Machine-learning estimates for materials that may not exist (not calculations):

With ML-hybrid DFT (HSE06), we obtain for an I atom occupying a S lattice site (I_S) in Rb3Li3Cd2S8 [C2/c] (remark: further charges may be stable) a (1+/0) charge transition level above the VBM of 1.04 eV. With ML-r²SCAN with HSE06 band edges, we obtain for an Al atom occupying a Nb lattice site (Al_Nb) in RbGe3NbO9 [P-6c2] (remark: further charges may be stable) a (1+/0) charge transition level above the VBM of 1.21 eV. With ML-hybrid DFT (HSE06), we obtain for a H interstitial (H_i) in Cu2CdSnSe2S2 [C2] (remark: further charges may be stable) a (1+/0) charge transition level above the VBM of 0.84 eV. Calculations on an I atom occupying a Te lattice site (I_Te) in KNaTe [Pnma] with ML-hybrid DFT (HSE06) (remark: further charges may be stable) yield a (1+/0) charge transition level above the VBM of 2.89 eV. With ML-hybrid DFT (HSE06), we obtain for a Ba atom occupying a K lattice site (Ba_K) in KHfS2F [P21/m] (remark: further charges may be stable) a (1+/0) charge transition level above the VBM of 2.69 eV. With ML-r²SCAN+rVV10 with HSE06 band edges, we obtain for Br vacancy in Cs3Lu2Br9 [P-3m1] (remark: further charges may be stable) a (1+/0) charge transition level above the VBM of 3.88 eV. Calculations on a Nb atom occupying a Mg lattice site (Nb_Mg) in MgBeS2 [I-42d] with ML-r²SCAN with HSE06 band edges (remark: further charges may be stable) yield a (1+/0) charge transition level above the VBM of 2.23 eV. Calculations on Sb on Ge's site in Nb2NiRuGe2 [Cc] with ML-r²SCAN with HSE06 band edges (remark: further charges may be stable) yield a (1+/0) charge transition level above the VBM of 0.74 eV. With ML-r²SCAN with HSE06 band edges, we obtain for a Cl atom occupying an O lattice site (Cl_O) in MgHf2O5 [Cmcm] (remark: further charges may be stable) a (1+/0) charge transition level above the VBM of 5.32 eV. Calculations on a Se atom occupying a Cl lattice site (Se_Cl) in C6H9ClN4O5 [P-1] with ML-r²SCAN+rVV10 with HSE06 band edges (remark: further charges may be stable) yield a (1+/0) charge transition level above the VBM of 1.37 eV. Calculations on a H interstitial (H_i) in Cu3NbSe2S2 [Cmm2] with ML-r²SCAN with HSE06 band edges (remark: further charges may be stable) yield a (1+/0) charge transition level above the VBM of 1.19 eV. With ML-hybrid DFT (HSE06), we obtain for a La interstitial (La_i) in CdSnP2 [I-42d] (remark: further charges may be stable) a (1+/0) charge transition level above the VBM of 1.16 eV. With ML-hybrid DFT (HSE06), we obtain for a Sb atom occupying a Ge lattice site (Sb_Ge) in Sn3GeSe8 [Immm] (remark: further charges may be stable) a (1+/0) charge transition level above the VBM of 0.69 eV. With ML-r²SCAN with HSE06 band edges, we obtain for a Mo atom occupying a P lattice site (Mo_P) in LiBePS4 [I-4] (remark: further charges may be stable) a (1+/0) charge transition level above the VBM of 1.69 eV. Calculations on a Se-on-Zn antisite (Se_Zn) in LiZnPSe4 [Pna21] with ML-hybrid DFT (HSE06) (remark: further charges may be stable) yield a (1+/0) charge transition level above the VBM of 0.47 eV. Calculations on an O-on-S antisite (O_S) in Mg5OS4 [I4/mmm] with ML-r²SCAN with HSE06 band edges (remark: further charges may be stable) yield a (1+/0) charge transition level above the VBM of 0.24 eV. With ML-r²SCAN+rVV10 with HSE06 band edges, we obtain for a S-on-Ag antisite (S_Ag) in Ag2Be9S10 [P-4m2] (remark: further charges may be stable) a (1+/0) charge transition level above the VBM of 0.51 eV. With ML-r²SCAN with HSE06 band edges, we obtain for the S self-interstitial (S_i) in SnSc2S4 [Fd-3m] (remark: further charges may be stable) a (1+/0) charge transition level above the VBM of 0.08 eV. With ML-r²SCAN+rVV10 with HSE06 band edges, we obtain for a Br atom occupying a Se lattice site (Br_Se) in La10Se19 [P42/n] (remark: further charges may be stable) a (1+/0) charge transition level above the VBM of 1.01 eV. With ML-hybrid DFT (HSE06), we obtain for a Br atom occupying a S lattice site (Br_S) in Rb2HfS4 [Pbca] (remark: further charges may be stable) a (1+/0) charge transition level above the VBM of 1.77 eV. Calculations on a Cr atom occupying a Sc lattice site (Cr_Sc) in Li2ScIO6 [R3] with ML-DD-RSH-CAM (remark: further charges may be stable) yield a (1+/0) charge transition level above the VBM of 1.48 eV. With ML-hybrid DFT (HSE06), we obtain for a Sb atom occupying a Sn lattice site (Sb_Sn) in Pt2SnS6 [C2/m] (remark: further charges may be stable) a (1+/0) charge transition level above the VBM of 1.47 eV. Calculations on an O atom occupying a Cl lattice site (O_Cl) in Cs5Nb2Se4Cl9 [Immm] with ML-r²SCAN+rVV10 with HSE06 band edges (remark: further charges may be stable) yield a (1+/0) charge transition level above the VBM of 0.25 eV. With ML-r²SCAN with HSE06 band edges, we obtain for a Si substitutional (Si_B) in B [Pnnm] (remark: further charges may be stable) a (1+/0) charge transition level above the VBM of 2.01 eV.